BaGe(PO4)2 (P-3) was studied in ML-r2SCAN (remark: without LO-TO splitting), where its highest optical phonon frequency at Γ equals 1189 cm-1.
Within ML-r2SCAN, AlHf2Si2 (Immm) is found to have a rigidity modulus of 87 GPa.